ML estimates for real and hypothetical materials.

thallium bismuth ditelluride in R-3m (absolute temperature 300 K) was studied in ML-r²SCAN+rVV10, where its four phonon percent of heat carrying phonons scattering equals 15.4.
C10H10KClBr4O4S in P2_12_12 was studied in ML-r²SCAN+rVV10, where its gap slope with pressure equals -35 meV/GPa.
Within ML-r²SCAN+rVV10, Rb2Ga6Se3S3 in P31m is found to have a Young's modulus of 51 GPa.
Ba4InGe3 in Pmm2 was studied in ML-r2SCAN, where its elastic constant (C66) equals 28.9 GPa.
Within ML-r²SCAN+U, RbLiMn2F6 in R3 is found to have a distance to the next conduction band of its spin of 1.80 eV.
InAgF6 in R-3 was studied in ML-r2SCAN, where its total infrared intensity equals 2151 km/mol.
Within ML-r²SCAN+rVV10 with HSE06 band edges, Cd2GeAs4(100) covered by Fe3Al2Si4(010) (remark: this method failed a lab check) is found to have a hole barrier of 0.22 eV.
Ag3(NO3)Se in P2_13 was studied in ML-r²SCAN+rVV10 shifted to the HSE06 gap, where its Abbe number equals 10.0.
Within ML-r2SCAN, SmAg2Zn3 in P6/mmm is found to have a permittivity at 633 nm (ε1) of -7.9.
Within ML-r²SCAN+rVV10, Ca3Sn12Te5Se10 in I4 is found to have a cohesive energy with spin-orbit coupling of 3.45 eV/atom.
Within ML-r2SCAN, Ba2Rh5Ge4 in Fmmm is found to have a unscreened plasma energy of free electrons of 3.33 eV.
Within ML-r2SCAN, Rb2PtSeS in Imm2 is found to have a largest shear d of 4.8 pC/N.